Machine-learning estimates:

When NaAc$_{3}$Se$_{4}$ (space group Cmmm) is calculated with ML-r2SCAN+rVV10, the √⟨v_F²⟩ is 6.30 ×10⁵ m/s.